Estimated by a model fitted to DFT

## GeO2 (P42/mnm), W on interstitial sites carrying total charge +4, rutile
estimated r2SCAN results
migration barrier: 2.18 eV

## GaN, interstitial Ru with charge +1, wurtzite
ML-predicted r2SCAN results
migration barrier: 1.12 eV